Ba2FH3 (Pmc21) was studied in ML-r2SCAN+U+rVV10, where its predicted smallest direct band-gap energy Eg,dir equals 3.77 eV.